Predictions of a model fitted to DFT for real and hypothetical materials (not calculations)

## TiAl(101)/TiC(001) interface
ML-r²SCAN+rVV10 results
remark: this method failed a lab check
work of separation (WoS): 3.0 J/m2

## (112)-oriented Cu₄Zn₃Se surface (P4/mmm)
ML-r2SCAN meta-GGA results
work function Φ: 4.6 eV

## BiGaTe₂ (R3m), Gaᵢ
ML-r²SCAN+rVV10 with HSE06 band edges results
remark: further charges may be stable
trap level E_t − E_v (0/1-): 0.4 eV

## Mg₃Sb₂O₈ (Cmce)
ML-r2SCAN meta-GGA results
directionally averaged lattice thermal conductivity κ_l at 300 K for a monoisotopic composition (Peierls–Boltzmann equation, r2SCAN): 11 W/(m·K)

## RhSn on an AlGaN₂(000-1) substrate
ML-r²SCAN with HSE06 band edges results
remark: this method failed a lab check
Φ_Bn: 2.6 eV

## Nb₃Ge on a 6H-SiC(000-1) substrate
ML-r²SCAN with HSE06 band edges results
remark: this method failed a lab check
Φ_Bn: 1.2 eV

## SrZn₄SiMo₂N₈ (P-1)
ML-HSE06 hybrid DFT results
estimated band gap E_g: 1.4 eV

## calcium selenogallate (Fddd), Ga_{Ca}
ML-r²SCAN with HSE06 band edges results
remark: further charges may be stable
trap level E_t − E_v (1+/0): 1.0 eV

## SrCeMnCrO6 (Pc)
ML-r²SCAN+U results
shear modulus of elasticity: 94 GPa

## SrVNiN2O10 (P41212), (001) surface
ML-r²SCAN+U+rVV10 results
ionization energy: 7.5 eV

## Mg2Cu4As (P4/mmm)
ML-r2SCAN meta-GGA results
room-temperature resistivity: 12 μΩ cm

## TiRh₄Zn₃ (P4/mmm)
ML-r2SCAN meta-GGA results
plasma energy ħω_p: 4.6 eV

## In₀.₅Ga₀.₅As₀.₅P₀.₅/In₀.₃₇₅Ga₀.₆₂₅P, coherently strained to (001)-oriented In₀.₂₅Al₀.₇₅As
ML-HSE06 with spin–orbit coupling results
remark: this method failed a lab check
band offset CBM(In₀.₃₇₅Ga₀.₆₂₅P) − CBM(In₀.₅Ga₀.₅As₀.₅P₀.₅): 0.3 eV

## Sr₂MoO₄ (Immm)
ML-r²SCAN+U results
shear modulus of elasticity: 71 GPa

## ordered K₀.₂₅Rb₁.₇₅NiH₄ (Cc)
ML-r2SCAN meta-GGA results
effective mass (holes): 34 m0

## Ti5Si3 on ZnO(0001)
ML-r2SCAN meta-GGA results
interfacial energy: -2.0 J/m2